Predictions of a model fitted to DFT for possibly hypothetical materials (not simulated directly)

Within ML-r2SCAN meta-GGA, a neutral O vacancy (V_O) in Ca2BeSi2O7 (P-421m) (O-rich) is found to have a ΔE_f of 5.91 eV.
the Si0.03125Ge0.96875–MgS heterointerface, pseudomorphic on GaAs(001) was studied in ML-HSE06 + SOC (remark: this method failed a lab check), where its E_c(MgS) - E_c(Si0.03125Ge0.96875) equals 0.51 eV.
GdSc2Ir3O11 (Pn-3) was studied in ML-HSE06 hybrid DFT, where its predicted E_g equals 0.10 eV.
a-SiO2/(B,Ca)O_x/a-HfO2 (B:Ca = 50:50 in the interlayer) was studied in ML-r2SCAN meta-GGA (remark: a learned potential made the glass; this method failed a lab check; the HfO2 is largely crystalline), where its threshold-voltage change (ΔV_TH) equals -0.605 V.